Properties predicted by machine learning for known or invented materials

With ML-DFT (r2SCAN), we obtain for Ba2ZnTiS5 [Cmc2_1] an average electron effective mass of 1.2 m_e.
With ML-r2SCAN+rVV10, we obtain for NaTc3RhBr10 [P21212] an average electron effective mass of 7 m_e.
Calculations on CdLuAl3O7 [P-1] with ML-r2SCAN, without spin-orbit coupling, over all directions yield an average electron effective mass of 0.4 m_e.
Calculations on Rb2CaTa6Br18 [R-3] with ML-DFT (r2SCAN) yield an average electron effective mass of 11 m_e.
With ML-DFT (r2SCAN), we obtain for RbHTeO4 [P1] an average electron effective mass of 0.7 m_e.
With ML-r2SCAN+rVV10, we obtain for C20H22N8Pd [P-1] an average electron effective mass of 7 m_e.
With ML-DFT (r2SCAN), we obtain for Ba3WO6 (tribarium tungstate) [P2_1] an average electron effective mass of 1.3 m_e.
With ML-r2SCAN+rVV10, we obtain for Tl2PdBrF3 [Amm2] an average electron effective mass of 1.0 m_e.
Calculations on Ba2SiP2 [P2_1/c] with ML-r2SCAN+rVV10 yield an average electron effective mass of 0.6 m_e.
Calculations on HoYO3 [P-1] with ML-DFT (r2SCAN) yield an average electron effective mass of 0.6 m_e.
With ML-r2SCAN+U, we obtain for VP4O12 [P21] an average electron effective mass of 19 m_e.
Calculations on Fr2Ag2PuTe4 [C2/m] with ML-r2SCAN+rVV10 yield an average electron effective mass of 6 m_e.
Calculations on LiTiPtAl [F-43m] with ML-r2SCAN+rVV10 yield an average electron effective mass of 1.4 m_e.
With ML-r2SCAN+rVV10, we obtain for SrZnSnSe4 [Ama2] an average electron effective mass of 0.5 m_e.
Calculations on Cs4HBr3 [Cmmm] with ML-r2SCAN+rVV10 yield an average electron effective mass of 0.7 m_e.
Calculations on NaNb6O15F [Amm2] with ML-DFT (r2SCAN) yield an average electron effective mass of 0.8 m_e.